Values estimated by a neural network for materials that may not exist:

| Crystal | Symmetry | Functional | Result |
|---|---|---|---|
| Cl$_4$O$_3$Pu$_2$ | No. 2 | ML-r²SCAN+rVV10 shifted to the HSE06 gap | ideal solar cell efficiency η (thickness L = 0.5 μm, direct absorption) 16 % |
| C6H12MnO14As2 | P-1 | ML-r²SCAN+U+rVV10 | E(VB) − E(VB−1) in the spin channel of the valence-band maximum 0.17 eV |